Task: estimate the ML model of the study of adsorption in HSE06 (starting from r2SCAN's structures) result for the (0001) surface plane of hexagonal intermetallic AlZn2 (P6/mmm).
Answer: ΔE_ads(CO) at the HSE06 level -0.25 eV

Task: estimate the ML-r2SCAN result for orthorhombic Tb5O4F7 (Aem2).
Answer: hole mass 2.31 m₀

Task: estimate the ML-r2SCAN+rVV10 with HSE06 band edges result for the B2O3(01−11) (trigonal boria type)–Ta(110) interface.
Answer: n-type Schottky barrier height 3.28 eV

Task: estimate the ML-r2SCAN result for a film of PtSn2 on 4H-SiC(0001).
Answer: interface energy E_int 1.49 J m⁻²

Task: estimate the ML-r2SCAN result for the (010) surface plane of orthorhombic Pt4GaSi (platinum gallium silicide) (Pnma).
Answer: vacuum work function 4.95 eV

Q: What does ML-r2SCAN and r2SCAN+rVV10 give for monoclinic Ca3Mg2Al10Te20 (calcium magnesium aluminum telluride) (C2/m)?
A: The electronic dielectric constant is 6.41.

Q: What does ML-r2SCAN give for the (100) surface plane of tetragonal IrTiO4 (iridium titanium oxide) (I41md)?
A: The IP is 6.21 eV.

Task: estimate the ML-HSE06 result for Ag on the Cd site (Ag_Cd) in orthorhombic HgCd2Te2Se (Cmc21) (remark: further charges may be stable).
Answer: (+/0) charge transition level above the VBM 0.01 eV